Estimates, from a fitted model

Table. ML-estimated Youngs modulus [gigapascals].
AsPb₂Br₂O₃ is 37
K₃Pr₃HfTe₈ is 39
ZrAlCN is 360
Ti₀.₉Zr₀.₁C₀.₉₁ is 440
AlMo2C is 280
Sr₀.₉₉Ba₀.₀₁ is 13
Ti0.54Ta0.22Nb0.18V0.06C is 490
TiC₀.₃₃Sb₀.₀₄₆₄N₀.₅₃₃₆ is 390
GdAl0.69Si1.31 is 130
Y₀.₀₃Ce₀.₉₇ is 31
Yb₂Hg₃Au₉Si₇ is 90
N6Fe23 is 100
Yb2Dy2Lu2Si6O21 is 190
Ti₃Si₀.₇₆Ge₀.₂₄C₂ is 330